lisiguangite (BiCuPtS₃), hydrogen interstitial (Hᵢ), growth conditions giving the lowest defect formation energy by ML-r²SCAN with HSE06 band edges (remark: further charges may be stable) => defect formation energy E^f for a mid-gap Fermi level 1.15 eV
LaIr3Pt2 [P6/mmm] by ML-DFT-r2SCAN => intraband plasma frequency 4.75 eV
Ti2SeO6 [P42/mnm], Ti and Se on each other's sites, charge: 0 by ML-r²SCAN+U => formation energy of a close antisite pair -0.25 eV
chalcopyrite CuAlTe₂, vacant copper site (VCu) by ML-r²SCAN with HSE06 band edges (remark: further charges may be stable) => ε(0/-1) − E_v 0.07 eV
Ag₂BiTi₂PO₃F₁₂ [Cc, monoclinic] by ML-r²SCANh (remark: without LO-TO splitting) => maximum zone-center phonon frequency (no LO-TO splitting) 1241 cm-1
SnTe₂ [I4̄2d, tetragonal], tin interstitial (Snᵢ) by ML-r²SCAN+rVV10 with HSE06 band edges (remark: further charges may be stable) => ε(0/-1) − E_v 0.86 eV
CaN₂ [C2/c, monoclinic], paired Ca-on-N and N-on-Ca antisites, charge: 0 by ML-DFT-r2SCAN => formation energy of a close antisite pair 6.92 eV
a-Ti–Te–Se (30 at.% Ti, 44 at.% Te and 26 at.% Se) by ML-r²SCAN+rVV10 (remark: a learned potential made the glass) => mass density 5.02 g/cm3
SrZr₅AgSbTe₂ [P6/mmm, hexagonal] by ML-DFT-r2SCAN => bulk resistivity at room temperature 60 μΩ cm
BaGaSnH [P3m1], Fe on Ga's site by ML-r²SCAN with HSE06 band edges (remark: further charges may be stable) => ε(+1/0) − E_v 0.06 eV
C₂₂H₁₆N₂O₂ [P1̄, triclinic] by ML-r²SCAN+rVV10 => valence-band hole effective mass 6.1 m_0
Mg on GaN(0001) by ML-DFT-r2SCAN => interface energy -0.52 J m⁻²
SrCuO2 [R-3m], (0001) surface by ML-r²SCAN+U => E_vac − E_VBM 3.41 eV
CdSe(0001) with a CaGe overlayer by ML-DFT-r2SCAN => interface energy -1.70 J m⁻²
a-Si-Zr-Ba-O-N (cation ratio Si:Zr:Ba = 73:19:8, N/(N+O) = 0.13) by ML-r²SCAN+rVV10 (remark: a learned potential made the glass) => formation energy -2.84 eV/atom
F-terminated diamond(100) with an Y overlayer by ML-r²SCAN with HSE06 band edges (remark: this method failed a lab check) => n-SBH 0.37 eV